Machine-learning estimates, not calculations

F-43m ZnS(110) covered by P42/mnm IrO2(101); ML-predicted r2SCAN+rVV10 (remark: this method failed a lab check: work of separation); W_sep: 0.91 J/m²
I4/m Nb4N5(100) on Pnma MoGe2(001); ML-predicted r2SCAN+rVV10; W_sep: 2.48 J/m²
P63/mmc Mo2GaC(0001) covered by Pm-3m Ti3InN(111); ML-predicted r2SCAN+rVV10; W_sep: 5.28 J/m²
R-3m Ti5Al2C3(0001) covered by Cmcm FeAl6(001); ML-predicted r2SCAN+rVV10; W_sep: 3.85 J/m²
Pm-3m ScPd3(100) covered by I4/mmm WSi2(110); ML-predicted r2SCAN+rVV10; W_sep: 3.85 J/m²
Fm-3m CeO2(111) covered by P4/mmm MnGa(001); ML-predicted r2SCAN+rVV10 (remark: this method failed a lab check: work of separation); W_sep: 2.25 J/m²
P21 HfZrO4(001) [ferroelectric hafnia (100)] on P4/mmm K2PdCl4(001); ML-predicted r2SCAN+rVV10; W_sep: 0.24 J/m²
R-3m Y2C(0001) covered by Pm-3m ZrRh3(111); ML-predicted r2SCAN+rVV10; W_sep: 3.51 J/m²
Ga(010) on top of Ti-terminated Ti2AlC(0001) (211 MAX structure); ML-predicted r2SCAN+rVV10 (remark: this method has passed no lab check, and failed one on pairs that react); W_sep: 3.79 J/m²
Fm-3m Pd(100) covered by P63/mmc Zr(10-10); ML-predicted r2SCAN+rVV10; W_sep: 5.37 J/m²
R-3m TlBiTe2(0001) covered by Fm-3m BaO(100); ML-predicted r2SCAN+rVV10; W_sep: 0.31 J/m²
Pm-3m LaPb3(110) on I41md TaP(001); ML-predicted r2SCAN+rVV10; W_sep: 2.82 J/m²